Machine-learning estimates, not calculations

| formula | theory | remark | work of separation [J/m²] |
|---|---|---|---|
| LaS(100) (Fm3̄m)/InAs(100) (F4̄3m) | surrogate r2SCAN+rVV10 | this method failed a lab check: work of separation | 1.51 |
| SnF₃(111) (Fm3̄m)/SrCO₃(001) (Pnma) | surrogate r2SCAN+rVV10 | - | 0.88 |
| Ti₅Te₄(100) (I4/m)/BaPd(111) (Cmcm) | surrogate r2SCAN+rVV10 | - | 0.84 |
| Pm-3m TlBr(100) on P41212 MgAs4(101) | surrogate r2SCAN+rVV10 | - | 0.44 |
| Nb₃Pt(110) (Pm3̄n)/MgF₂(100) (P4₂/mnm) | surrogate r2SCAN+rVV10 | this method failed a lab check: work of separation | 0.73 |
| TbTe(100) (Fm3̄m)/WB₂(0001) (P6₃/mmc) | surrogate r2SCAN+rVV10 | - | 2.4 |
| PtS₂(0001) (P3̄m1)/MgCl₂(0001) (P3̄m1) | surrogate r2SCAN+rVV10 | - | 0.25 |
| CrB₄(101) (Pnnm)/La(100) (Fm3̄m) | surrogate r2SCAN+rVV10 | - | 3.59 |
| PtAl(100) (P2₁3)/BaBr₂(100) (Pnma) | surrogate r2SCAN+rVV10 | this method failed a lab check: work of separation | 0.56 |
| ZrSi(010) (Cmcm)/WC(101̄0) (P6̄m2) | surrogate r2SCAN+rVV10 | - | 3.76 |
| K₂S₃(010) (Cmc2₁)/BN(110) (F4̄3m) | surrogate r2SCAN+rVV10 | - | 0.52 |
| CdS(0001)A (P6₃mc)/Sb₂TeSe₂(0001) (R3m) | surrogate r2SCAN+rVV10 | - | 0.21 |
| Ir(111) (Fm3̄m)/Si(100) (Fd3̄m) | surrogate r2SCAN+rVV10 | this method failed a lab check: work of separation | 3.95 |
| R-3c InF3(01-12) on Pna21 MgGeN2(010) | surrogate r2SCAN+rVV10 | - | 2.03 |
| PtSi(100) (Pnma)/Ti₂GaN(0001) (P6₃/mmc) | surrogate r2SCAN+rVV10 | - | 4.44 |
| PbF₄(001) (I4/mmm)/NiO(100) (Fm3̄m) | surrogate r2SCAN+rVV10 | - | 1.52 |
| La₂O₃(011̄1) (P3̄m1)/RbYS₂(0001) (R3̄m) | surrogate r2SCAN+rVV10 | - | 0.19 |
| HfN(100) (Fm3̄m)/CdF₂(111) (Fm3̄m) | surrogate r2SCAN+rVV10 | this method failed a lab check: work of separation | 2.27 |
| TiSe₂(0001) (P3̄m1)/Ba₂Nb₅O₉(001) (P4/mmm) | surrogate r2SCAN+rVV10 | - | 1.3 |
| Ti₂O₃(112̄0) (R3̄c)/Er(0001) (P6₃/mmc) | surrogate r2SCAN+rVV10 | - | 2.82 |
| CrB(111) (Cmcm)/MoO₂(100) (P4₂/mnm) | surrogate r2SCAN+rVV10 | - | 2.27 |
| Mo₂B(101) (I4/mcm)/Sr(101̄0) (P6₃/mmc) | surrogate r2SCAN+rVV10 | - | 2.18 |
| Cu₂CdSiTe₄(110) (I4̄2m)/GaSb(110) (F4̄3m) | surrogate r2SCAN+rVV10 | - | 0.67 |
| Ibam Ba2ZnAs2(010) on I4/mmm Sr4As2O(001) | surrogate r2SCAN+rVV10 | - | 1.08 |
| TaAs(103) (I4₁md)/Na(110) (Im3̄m) | surrogate r2SCAN+rVV10 | - | 1.18 |
| Pm-3n Nb3Sn(100) on Fd-3m ZrMo2(110) | surrogate r2SCAN+rVV10 | - | 4.18 |
| Tl(0001) on a ZnWO₄(010) (wolframite type) substrate | surrogate r2SCAN+rVV10 | this method failed a lab check: a work of adhesion's change between two substrates | 0.5 |
| Fm-3m Ir(111) on I4/mcm Pt3Ge(211) | surrogate r2SCAN+rVV10 | - | 3.89 |
| Co₂Si(001) (Pnma)/Si₂N₂O(100) (Cmc2₁) | surrogate r2SCAN+rVV10 | this method failed a lab check: work of separation | 2.57 |
| NbN(101̄0) (P6̄m2)/MgMoN₂(101̄2) (P6₃/mmc) | surrogate r2SCAN+rVV10 | this method failed a lab check: work of separation | 2 |
| Ru(101̄1) (P6₃/mmc)/Ba₃GeO(010) (Pnma) | surrogate r2SCAN+rVV10 | this method failed a lab check: work of separation | 1.36 |
| AuSn(101̄1) (P6₃/mmc)/NiF₂(100) (P4₂/mnm) | surrogate r2SCAN+rVV10 | this method failed a lab check: work of separation | 0.52 |